These calculated values have been blurred a little, so none is exact.

According to approximate r²SCAN+rVV10 with HSE06 band edges, the valence band step from CuAlO2 to Ba2ZnO3 for Ba2ZnO3(001) (C2/c) on a CuAlO2(10-10) (P6_3/mmc) substrate equals -1.17 eV.
According to approximate r²SCAN+rVV10 with HSE06 band edges, the valence band step from K3AuO to ZnS for ZnS(110) (F-43m) on a K3AuO(110) (Pm-3m) substrate equals 0.11 eV.
Note that the approximate r²SCAN+rVV10 with HSE06 band edges valence band step from GeO2 to Ba2In2O5 for Ima2 Ba2In2O5(100) on P42/mnm GeO2(110) is about 3.2 eV.
The short answer is that the approximate r²SCAN+rVV10 with HSE06 band edges valence band step from KI to BP for BP(100) (F-43m) on a KI(100) (Fm-3m) substrate is about 1.6 eV.
Checked the approximate r²SCAN+rVV10 with HSE06 band edges valence band step from ZrS2 to InSbS3 for InSbS3(001) (Pnma) on a ZrS2(0001) (P-3m1) substrate and got 0.09 eV.
For reference, the approximate r²SCAN+rVV10 with HSE06 band edges valence band step from BAsO4 to GaAs for F-43m GaAs(110) on I-4 BAsO4(100) is 6.4 eV.
What does approximate r²SCAN+rVV10 with HSE06 band edges give for the valence band step from InGaAs2 to BaTiO3 of BaTiO3(11-20) (R3m) on an InGaAs2(100) (P-4m2) [zincblende (110)] substrate? about -4.37 eV.
Within approximate r²SCAN+rVV10 with HSE06 band edges, the valence band step from SrMg2N2 to SrTe for SrTe(100) (Fm-3m) on a SrMg2N2(0001) (P-3m1) substrate comes to about -0.73 eV.
